Machine-learning estimates, not calculations

Sb(0001) on a TaIrTe4(001) substrate | estimated r²SCAN+rVV10 | work of separation: 0.3 J/m²
Rb2S(111) on a Si(100) substrate | estimated r²SCAN+rVV10 | work of separation: 0.6 J/m²
ThGe(100) on a CaMg2N2(0001) substrate | estimated r²SCAN+rVV10 (remark: this method failed a lab check: work of separation) | work of separation: 1.3 J/m²
BaSrTi2O6(110) [perovskite (100)] on a cubic SrZrO3(100) substrate | estimated r²SCAN+rVV10 | work of separation: 3.1 J/m²
PdSb2(110) on a GdAlO3(100) substrate | estimated r²SCAN+rVV10 (remark: this method failed a lab check: work of separation) | work of separation: 0.9 J/m²
Si3Ge(112) [diamond structure (110)] on a MoO3(100) substrate | estimated r²SCAN+rVV10 | work of separation: 1.6 J/m²
Ca(111)/IrO2(110) interface | estimated r²SCAN+rVV10 (remark: this method has passed no lab check, and failed one on pairs that react) | work of separation: 4.5 J/m²
CuTe(001) on a VB2(10-12) substrate | estimated r²SCAN+rVV10 | work of separation: 1.5 J/m²
R-3m Bi4Se3(0001) on I-42d CuAlTe2(110) | estimated r²SCAN+rVV10 (remark: this method failed a lab check: work of separation) | work of separation: 0.3 J/m²
Tl(0001)/ZnTiO3(10−14) interface | estimated r²SCAN+rVV10 (remark: this method failed a lab check: a work of adhesion's change between two substrates) | work of separation: 0.6 J/m²
Ir(111) on a CrB4(100) substrate | estimated r²SCAN+rVV10 | work of separation: 4.8 J/m²
ZrSi2(001) on a Th(100) substrate | estimated r²SCAN+rVV10 | work of separation: 2.7 J/m²
Ba3SnO(110) on a MoN(10-10) substrate | estimated r²SCAN+rVV10 | work of separation: 1 J/m²
GaSe(0001) (P63/mmc) on a cubic GaN(110) substrate | estimated r²SCAN+rVV10 | work of separation: 0.4 J/m²
P21/c Co2Al9(001) on Im-3m Mo(100) | estimated r²SCAN+rVV10 | work of separation: 4.9 J/m²
Sn(110) on a LaCuOS(101) substrate | estimated r²SCAN+rVV10 (remark: this method failed a lab check: work of separation) | work of separation: 0.7 J/m²
HfSi2(001) on a PbSe(100) substrate | estimated r²SCAN+rVV10 (remark: this method failed a lab check: work of separation) | work of separation: 1 J/m²
Zr5Te4(100) on a ZrSe3(101) substrate | estimated r²SCAN+rVV10 (remark: this method failed a lab check: work of separation) | work of separation: 0.5 J/m²
Pmmn TaNi3(001) on Fddd TiGe2(001) | estimated r²SCAN+rVV10 | work of separation: 4.3 J/m²
BeO(11-20) on a GaF3(0001) substrate | estimated r²SCAN+rVV10 | work of separation: 0.8 J/m²
I-42d ZnSnAs2(110) on Fm-3m LiI(110) | estimated r²SCAN+rVV10 | work of separation: 0.6 J/m²
ZrW2(110) on a MgSe2(110) substrate | estimated r²SCAN+rVV10 (remark: this method failed a lab check: work of separation) | work of separation: 3.5 J/m²
LaCuO3(11-20) on a Ti2AlC(0001) substrate | estimated r²SCAN+rVV10 | work of separation: 7.8 J/m²
TaN(10-10) (P-6m2) on an ErSb(100) substrate | estimated r²SCAN+rVV10 | work of separation: 1.1 J/m²